formula  symmetry  case  method  remark  result
NaCaAlF6  #11  -  ML-r2SCAN meta-GGA  -  hole mass 12 m_e
CsMgInF6  #74  -  ML-r2SCAN meta-GGA  -  shear modulus 31 GPa
Ca4Sc7TiZr4AsS23  P1  -  ML-r2SCAN meta-GGA  -  electronic permittivity by r2SCAN 7.2
Rb3Re2NBr10  #139  -  ML-r2SCAN+rVV10  -  predicted band gap 0.9 eV
Re(0001)/WSe2 monolayer contact  -  -  ML-r2SCAN+rVV10 with HSE06 band edges  this method failed a lab check  electron barrier 0.7 eV
amorphous Sn63Ta17Si12In8 oxide  -  -  ML-r2SCAN meta-GGA  a learned potential made the glass  static dielectric constant 14
SrCaV2O7  Immm  -  ML-r2SCAN meta-GGA  without LO-TO splitting  highest zone-center phonon frequency 956 cm-1
Y4Ni3Ge  #25  -  ML-r2SCAN, from the Fermi surface  -  mean plasma frequency 2.9 eV
Au  Fm-3m  dilute Ge solute  ML-r2SCAN meta-GGA  -  heat of solution from its element 0.6 eV
Ca3GaAs3  #64  -  ML-r2SCAN+rVV10  -  hole mass 0.6 m_e
(0001)-oriented Ti3Ir2Au2S2 surface  #164  -  ML-r2SCAN meta-GGA  -  work function 5.0 eV
CaGaGe2RhO8  C2/c  -  ML-r2SCAN+U+rVV10  -  shear modulus 57 GPa
(010)-oriented DyTlSe13S surface  #2  -  ML-r2SCAN+rVV10  4f levels left out  ionization energy 5.3 eV
SiGe(110)–ScRe2 interface  -  -  ML-r2SCAN meta-GGA  -  interface energy 0.2 J/m²
Ni9Be2Sb4  #121  -  ML-r2SCAN meta-GGA  -  shear modulus 54 GPa
crystalline ZrAlC2/a-ZrO2 stack  -  -  ML-r2SCAN meta-GGA  a learned potential made the glass  unrelaxed work of separation 3.5 J/m²
silver tetraiodozincate (Ag2ZnI4)  #31  -  ML-r2SCAN meta-GGA  -  electronic permittivity by r2SCAN 4.4
Bi2P2Si3O12  #142  -  ML-r2SCAN+U  -  predicted band gap 4.0 eV
Pb2Ti3O8  #12  Cr substitutional on Ti (CrTi)  an ML model of the study of a defect (r2SCAN+rVV10, against HSE06's band edges, with one trapped carrier's self-interaction removed)  further charges may be stable  defect's formation energy in mid-gap, under the growth that favours it -0.3 eV
CaMnVF6  #102  -  ML-r2SCAN+U  without LO-TO splitting  highest zone-center phonon frequency 494 cm-1
(130)-oriented Fe4OF7 surface  #36  from the bulk band edges  ML-r2SCAN meta-GGA  -  ionization energy 5.1 eV
a-SiO2-GeO2 (molar ratio 74:26)  -  -  ML-r2SCAN+rVV10  a learned potential made the glass  formation energy -2.6 eV/atom
BaWRhP2  #119  -  ML-r2SCAN meta-GGA  -  formation energy -0.9 eV/atom
Sr3Ga2As4  #15  at a temperature of 300 K  ML-r2SCAN+rVV10  -  isotopically pure lattice thermal conductivity 1.8 W/(m K)
(111)-oriented Zr4Al9Zn2Ag3 surface  #65  -  ML-r2SCAN meta-GGA  -  work function 4.2 eV
a-TiO1.29N0.48  -  -  ML-r2SCAN meta-GGA  a learned potential made the glass  static dielectric constant 36
CeYPaO6  #44  -  ML-r2SCAN meta-GGA  -  shear modulus 84 GPa
Sc2Sn(C2O4)2  #15  -  ML-r2SCAN meta-GGA  -  mean lattice thermal conductivity with one isotope of each element at 300 K by the Boltzmann equation in r2SCAN 1.6 W/(m K)
cubic FeCo(110) on top of cubic ZnS(110)  -  -  ML-r2SCAN+rVV10 with HSE06 band edges  this method failed a lab check  electron barrier 0.9 eV
Cs2ScCuP2  #115  -  ML-r2SCAN+rVV10  -  formation energy -0.8 eV/atom
BaGa5  #191  neutral Ga monovacancy (VGa), gallium-rich environment  ML-r2SCAN meta-GGA  -  formation energy 0.0 eV
cubic NdSe(100) on top of cubic Gd2O3(110)  -  -  ML-r2SCAN+rVV10 with HSE06 band edges  this method failed a lab check; 4f levels left out  electron barrier 0.9 eV